Compound, Space group, Method, Remark, Result
Lu5Os2O12, C2/m, ML-r2SCAN meta-GGA, -, cohesive energy of the solid 6.74 eV atom⁻¹
LaPdSn5, P4/mmm, ML-r2SCAN meta-GGA, -, cell volume per atom 25.8 Å³ per atom
BiRu6Ga, P4/mmm, ML-r2SCAN meta-GGA, -, color coordinate L* 84.8
cubic C (110) contacted by tetragonal Ti5Te4 (110), -, ML-r2SCAN+rVV10 with HSE06 band edges, this method failed a lab check, hole injection barrier 1.30 eV
ScHfP, P4/nmm, ML-r2SCAN meta-GGA, -, optical absorption per unit volume of a small spherical particle in water between 400 and 700 nm 16.0 μm²/μm³
Nd3SbO3, C2/m, ML-r2SCAN meta-GGA, -, electron polaron binding energy E_p 73 meV
Y6Mg23Sn, Fm-3m, ML-r2SCAN meta-GGA, -, reflectivity at 650 nm 64.9 %
CoNbF6 (110) surface, Fm-3m, ML-r2SCAN meta-GGA, -, predicted band gap at the surface 0.72 eV
LaTaRu2, P4/mmm, ML-r2SCAN meta-GGA, -, mass density 11.6 g/cc
SnHg5GeP16, P21/c, ML-r2SCAN meta-GGA, -, Fröhlich polaron constant α of conduction electrons 0.271
HgGeSb2, I-42d, ML-r2SCAN+rVV10, -, spectral position of the reflectivity minimum 557 nm
TlUH2Cl8, P-1, ML-r2SCAN+rVV10 shifted to the HSE06 gap, -, long-wavelength birefringence 0.090